Estimated by a model fitted to DFT

silicon, Mg_Si-C_i pair by estimated HSE06 => binding energy for Mg_Si(0) + C_i(0) → Mg_Si–C_i(0) 2.05 eV
polar orthorhombic HfO2, nearest-neighbor pair of a vacancy on the hafnium site and a Hf_O substitution by estimated HSE06 => complex binding energy, Hf_O(-1) + v_Hf(-4) → Hf_O–v_Hf(-5) 1.1 eV
hexagonal GaN, complex of substitutional As on the Ga sublattice and P replacing a N atom by surrogate HSE06 => binding energy of the pair in charge state 0 0.76 eV
α-Al2O3 (R-3c), P-on-Al substitution and substitutional Ti on the Al site side by side by surrogate HSE06 => complex binding energy, P_Al(-4) + Ti_Al(-1) → P_Al–Ti_Al(-5) -0.04 eV
4H-SiC, complex of Be at a Si site and a Ge_C substitution by ML-predicted HSE06 => energy lowering upon pairing, Be_Si(-2) + Ge_C(0) → Be_Si–Ge_C(-2) 0.55 eV
monoclinic ZrO2 (P21/c), first-neighbour pair formed by Lu at a site normally held by Zr and interstitial O by ML-estimated HSE06 => energy released by the reaction Lu_Zr(-1) + O_i(-2) → Lu_Zr–O_i(-3) -0.12 eV